Estimates, from a fitted model

For each compound: ML-estimated linear thermal expansion coefficient [10⁻⁶/K]; ML-estimated Debye temperature [K]; ML-estimated coefficient of thermal conductivity [W/(m K)]; ML-estimated highest phonon frequency [cm-1]; ML-estimated ΔH_f [eV/atom]
Ga2Be3Ge6O18: 1.1 550 6.9 1052 -2.23
ZrZn2O4 (zirconium zinc oxide): 8.6 480 4.20 705 -2.67
Ho2B4C [Immm]: 7.4 480 24.4 1223 -0.68
Fe0.48Au0.52 intermetallic: 16.1 240 42.6 206 0.07
B2Ni3C4: 8.2 590 26.4 1333 0.09
ZrGe2CSe2S2: 11.3 220 1.46 802 -0.59
Pt0.85Ir0.15: 8.6 240 41.6 196 0.05